Learned estimates of DFT results for possibly hypothetical materials.

ML-DFT (r2SCAN) run on orthorhombic FeNb₄W₅ [Fmmm, No. 69] finished: density of states at the Fermi level = 0.596 per eV per atom
ML-DFT (r2SCAN) run on monoclinic Ga₃MnZn₂ [Cm, No. 8] finished: density of states at the Fermi level = 0.305 per eV per atom
ML-DFT (r2SCAN) run on tetragonal GeNi₈ [I4/mmm, No. 139] finished: density of states at the Fermi level = 0.94 per eV per atom
ML-DFT (PBEsol) run on rhombohedral CdMoN₃ [R3̄, No. 148] finished: density of states at the Fermi level = 0.403 per eV per atom
ML-DFT (r2SCAN) run on tetragonal Ca₁₇Sr₂ [I4/m, No. 87] finished: density of states at the Fermi level = 1.23 per eV per atom
ML-DFT (r2SCAN) run on orthorhombic Co₃O₄Si₂ [Fmmm, No. 69] finished: density of states at the Fermi level = 0.143 per eV per atom
ML-DFT (r2SCAN) run on orthorhombic AcB₆Pd₁₂ [Cmmm, No. 65] finished: density of states at the Fermi level = 0.327 per eV per atom
ML-r2SCAN+rVV10 run on orthorhombic MgNiRu [Fddd, No. 70] finished: density of states at the Fermi level = 0.76 per eV per atom